Estimates, from a fitted model

For each compound: ML-estimated E_g [eV]; ML-estimated thermal conductivity λ [W/(m K)]; ML-estimated shear modulus [gigapascals]
InGaZn1.9Ni0.1O5, 3.16, 10.7, 56
Co3MnTa2O9, 2.55, 2.60, 63
Rb3Na4B7O14, 5.63, 1.63, 19.5
TbC6N9, 4.44, 5.3, 16.4
ScMnNb2O10, 2.24, 2.33, 38.4
O2HgCl4, 2.85, 0.86, 6.0
P3C4H3BrF, 2.84, 2.31, 4.97
BaRu0.53Fe0.47O3, 1.00, 3.00, 69
InHg4As4.1Br1.9, 1.42, 0.60, 14.6
Sc0.8Bi0.2SbO4 (Cmmm), 3.81, 10.5, 89
AlSiBr3O11, 5.53, 2.14, 22.7
CuHg2AlS4, 1.36, 0.95, 23.9
BaGeSe3 (P31c), 1.91, 0.66, 14.3
Li2TiHO6, 3.54, 2.23, 38.1
LaYS3, 2.29, 1.55, 33.8
K2Li2SnS4, 3.08, 1.35, 11.9